These calculated values have been blurred a little, so none is exact

compound & symmetry & system & method & remark & result \\
\hline
HfZrO4 & Pc & Ta migration by the interstitial mechanism, ordered ferroelectric, charge +2, unpaired electrons: 1 & approximate HSE & - & E_m along [0 0 1] 2.59 eV \\
WS2 & P63/mmc & Cu migration by the interstitial mechanism, bulk 2H, charge +1 & approximate r²SCAN & - & migration energy in the (0 0 1) plane 0.58 eV \\
Al2O3 & C2/m & Br migration by the interstitial mechanism, θ-phase, charge +1 & approximate r²SCAN & - & E_m along [0 1 0] 0.7 eV \\
YOF & R-3m & S hopping between interstitial positions, rhombohedral, 2- charge state & approximate r²SCAN & In r2SCAN a form with the displaced host atom further from the guest, or the host further rearranged, lies up to 0.2 eV below the lowest compact form & migration energy in the (0 0 1) plane 0.8 eV \\
GaSb & F-43m & W hopping between interstitial positions, zinc-blende, neutral charge state & approximate r²SCAN & At the highest saddle the closed shell isn't the lowest electronic state; If the spin changes on the way, to 2 unpaired electrons, the barrier in r2SCAN in the smaller cell could be as low as 1.24 eV; In r2SCAN, in the smaller cell, this record's own spin lies at only 1.50 eV at the highest saddle of the path with 2 unpaired electrons; If the spin changes on the way, to 4 unpaired electrons, the barrier in HSE06 could be as low as 1.10 eV & E_mig for 3D diffusion 1.55 eV \\
CdTe & F-43m & Cl migration by the vacancy mechanism, zinc-blende, on Te's site, paired with a vacancy of Te, charge +3 & approximate r²SCAN & The guest and the vacancy have formal charges of one sign, so they may repel, and be kept together only by the definition; The lowest form's or the saddle's largest moves, in the smaller cell and then in HSE06, add up to over 0.8 Å, so HSE06's value is less sure & E_mig for 3D diffusion 0.54 eV \\
TiO2 & I41/amd & Zr hopping between interstitial positions, anatase, 4+ charge state & approximate r²SCAN & - & E_mig for 3D diffusion 2.66 eV \\
ZnO & P63mc & Ca hopping between interstitial positions, wurtzite, 2+ charge state & approximate r²SCAN & In r2SCAN a form with the displaced host atom further from the guest, or the host further rearranged, lies up to 0.3 eV below the lowest compact form & migration energy in the (0 0 1) plane 0.19 eV \\
Sc2O3 & Ia-3 & N migration by the interstitial mechanism, bixbyite, charge -3 & approximate HSE & In r2SCAN a form with the displaced host atom further from the guest, or the host further rearranged, lies up to 0.3 eV below the lowest compact form & E_mig for 3D diffusion 2.41 eV \\
Mo & Im-3m & C migration by the interstitial mechanism, bcc & approximate r²SCAN & - & E_mig for 3D diffusion 1.84 eV \\
CaF2 & Fm-3m & Al hopping between interstitial positions, fluorite-type, 1+ charge state & approximate r²SCAN & - & E_mig for 3D diffusion 0.96 eV \\
GaN & P63mc & F hopping between interstitial positions, wurtzite, 1- charge state & approximate r²SCAN & - & E_m along [0 0 1] 2.2 eV \\